Rough figures, taken from calculations and perturbed at random.

The table lists the approximate DFT-HSE06 acceptor ionization energy (0/-1) for Al incorporated on the Ge sublattice in quartz-type germania as 1.89 eV.
According to approximate DFT-HSE06, the binding energy of the complex (positive means attraction) for neutral defects for C on S's site next to C on S's site in 2H-MoS2 (P63/mmc) equals about 0.72 eV.
In this work, the energy change on segregation from the bulk for a-Ti$_{0.50}$Ge$_{0.50}$/Ge (contact sample 2, dopant: As_Ge, plane 3, site 1, NN: 4 Ge) at the approximate r²SCAN (VASP, unrelaxed, k points: 2) level is -0.50 eV.
The change in electron Schottky barrier height that approximate HSE06 with spin–orbit coupling assigns to As for Si in plane 3 (site 1, with 4 Si as neighbours) at a contact of amorphous Ni0.50Si0.50 on Si, sample 3 is -0.84 eV.
In the case of Cd on ZnTe(001) (remark: this method failed a lab check: a barrier's change between two contacts on one III–V crystal; this method failed a lab check: a barrier's change between two nitrides or other such compounds on Si or Ge), the p-type Schottky barrier height from approximate r²SCAN with HSE06 band edges is 0.38 eV.
Density functional theory with approximate DFT-r2SCAN puts the upper bound on the 3D migration barrier for Pd hopping between interstitial positions in yttrium trifluoride (Pnma, No. 62, orthorhombic, +2 charge state, unpaired electrons: 2) (remark: If the spin changes on the way, to 0 unpaired electrons, the barrier in HSE06 could be as low as 1.63 eV) at about 2.48 eV.
The partitioning energy (bulk Si minus bulk Si$_{0.75}$Ge$_{0.25}$) obtained with approximate DFT-r2SCAN for the Li interstitial at the interface between the Si layer and the underlying Si$_{0.75}$Ge$_{0.25}$(001) (2D concentration of 1.66×10¹⁴ atoms per cm²) (remark: the alloy is an ordered stand-in) is 0.15 eV.
[approximate DFT-r2SCAN] The energy with respect to the main interfacial site when substituting for gallium in the fourth atomic layer of GaAs for substitutional Be on the Ga or In site at the In$_{0.5}$Ga$_{0.5}$P/GaAs(001) heterointerface (2D concentration of 1.56×10¹⁴ atoms per cm²) is 0.0 eV.
The approximate DFT-HSE06 value of the acceptor ionization energy (0/-1) for a vacancy–H defect pair (Vac$_{\mathrm{Si}}$–H$_{\mathrm{i}}$) in low quartz (silicon dioxide) (remark: v_Si–H_i(-1) may not be converged) is 3.78 eV.
Within approximate r²SCAN+rVV10, the work of separation per unit area for a hexagonal C(0001)/orthorhombic Ba$_{2}$ZnBi$_{2}$(110) junction (remark: this method failed a lab check: work of separation) comes to about 0.40 J/m2.
Within the approximate DFT-r2SCAN approximation, the lowest energy found at a separation of 4.83 Å relative to the nearest-neighbor pair (charge state +2) for F on O's site next to Sb on Sn's site in rutile SnO2 (P42/mnm) takes the value about -0.22 eV.
Estimated n-type Schottky barrier height for a TaS$_{2}$ contact to monolayer SnO (remark: this method failed a lab check: a barrier's change between two contacts, against spectra) (approximate r²SCAN+rVV10 with HSE06 band edges): about 3.60 eV.
System: the Zn$_{0.125}$Mg$_{0.875}$S$_{0.25}$Te$_{0.75}$/Zn$_{0.5}$Mg$_{0.5}$Se$_{0.125}$Te$_{0.875}$ interface on CdSe(110); functional: approximate HSE06 with spin–orbit coupling; E$_{v}$(Zn$_{0.125}$Mg$_{0.875}$S$_{0.25}$Te$_{0.75}$) - E$_{v}$(Zn$_{0.5}$Mg$_{0.5}$Se$_{0.125}$Te$_{0.875}$): -0.52 eV.
Method: approximate r²SCAN (VASP, relaxed); property: change in electron Schottky barrier height; structure: a-Co$_{0.50}$Si$_{0.50}$/Si (contact sample 2, dopant: Ga_Si, plane 3, site 3, NN: 4 Si); value: 0.24 eV.
If you need the acceptor ionization energy (0/-1) for a Sc–vacancy defect pair (Sc$_{\mathrm{Mg}}$–Vac$_{\mathrm{O}}$) in periclase (magnesia) (remark: at or just beyond a band edge in HSE06), approximate PBE0 gives about 7.00 eV.
Next is Sc on Hf's site next to interstitial H in HfZrO4 (Pc, an ordered alloy), where approximate DFT-HSE06 puts the metastable (-1/-2) CTL below the CBM at about 2.44 eV.
